Approximate values from a learned model for materials that may not exist

crystal & symmetry & method & hole eff. mass [mₑ] \\
\hline
Pa2Cr5CdRh2O20 & P-1 & ML-DFT-r2SCAN & 3.8 \\